Machine-learning estimates for known or invented materials (not calculations):

Within ML-r2SCAN+U, CrO6TaTi (#102) is found to have an electron m* (∥ c) of 1.33 m_e.
Within ML-r2SCAN+U, O4SbSc (#141) is found to have an electron m* (∥ c) of 0.47 m_e.
ordered Sn0.25Ge0.75S (#31) was studied in ML-r2SCAN+rVV10, where its electron m* (∥ c) equals 0.65 m_e.
C6H8Br8P4Mo (Pnnm) was studied in ML-r2SCAN+rVV10, where its electron m* (∥ c) equals 3.5 m_e.
SrAl2Se2S2 (Cccm) was studied in ML-r2SCAN+rVV10, where its electron m* (∥ c) equals 0.88 m_e.
Zn2TiO4 (R-3m) was studied in ML-r2SCAN, where its electron m* (∥ c) equals 3.2 m_e.
Within ML-r2SCAN, RbK2Ag3P2 (R-3m) is found to have an electron m* (∥ c) of 0.72 m_e.
Within ML-r2SCAN+rVV10, Al4Ba4Cl15F5 (#15) is found to have an electron m* (∥ c) of 0.50 m_e.
CuILiO6 (#149) was studied in ML-r2SCAN, where its electron m* (∥ c) equals 9.1 m_e.
K3BN2 (P1) was studied in ML-r2SCAN, where its electron m* (∥ c) equals 0.50 m_e.
Within ML-r2SCAN+U, KMgO5P (#33) is found to have an electron m* (∥ c) of 1.36 m_e.
Mg3Al6As4Se12S6 (I4mm) was studied in ML-r2SCAN+rVV10, where its electron m* (∥ c) equals 2.41 m_e.
TlMgIO6 (P312) was studied in ML-r2SCAN, where its electron m* (∥ c) equals 0.29 m_e.
Within ML-r2SCAN, Ba15SrLu2CuO20 (Pc) is found to have an electron m* (∥ c) of 6.5 m_e.
Ba2Cl2SnTe2 (#115) was studied in ML-r2SCAN+rVV10, where its electron m* (∥ c) equals 2.72 m_e.
Within ML-r2SCAN+rVV10, GeHf3O12Sn2 (#60) is found to have an electron m* (∥ c) of 0.43 m_e.